Surrogate-model predictions

{"formula": "Si2N2O", "sg": "Cmc21", "case": "migration of interstitial Sr, orthorhombic, charge +2", "xc": "ML-predicted r2SCAN", "energy barrier for diffusion (excluding formation) [eV]": 1.23}